## non-crystalline (SiO2)0.802(Y2O3)0.156(Al2O3)0.042
ML-r2SCAN+rVV10 results
remark: a learned potential made the glass
modulus of elasticity in tension: 79 GPa

## Bi3LaSe3S3 (P42/nnm), Po_S defect, in the growth limit that most favours this defect
ML-r2SCAN+rVV10 with HSE06 band edges results
remark: further charges may be stable
defect formation energy at mid-gap: 0.7 eV

## ordered GaAs0.5P0.5 (P-4m2), Ge_Ga defect
ML-r2SCAN with HSE06 band edges results
remark: further charges may be stable
trap level Et − Ev (0/+1): 1.8 eV

## K0.5Na0.5Ta0.75Nb0.25O3/LaAl0.75Y0.25O3 on PbHfO3(001)
an ML model of a dielectric-dependent hybrid with spin–orbit coupling results
remark: this method failed a lab check
VBO (first layer relative to the second layer): 0.2 eV

## Hg2RbFr2F7 (P2)
ML-r²SCAN results
E_f: -2.3 eV atom⁻¹

## CrRuRh2 (Pmm2)
ML-r²SCAN results
shear modulus of elasticity: 140 GPa

## Sr2PoO (R-3m), (0001) surface
ML-r²SCAN results
ionisation energy: 4.5 eV

## Ba impurity in Ti at T = 750 K
ML-r²SCAN results
Gibbs energy of GB segregation: -0.6 eV